Calculated results with some random noise added

compound  case  functional  remark  binding energy at E_F = the host's own trapped hole's level [eV]
monoclinic HfO2  Sr occupying one Hf site and N occupying one O site on neighbouring sites  approximate HSE06  the host may rearrange around N_O–Sr_Hf(+4); N_O–Sr_Hf(+4) may not be converged; the host may rearrange around N_O(+6); N_O(+6) may not be converged; the host may rearrange around Sr_Hf(+2)  0.3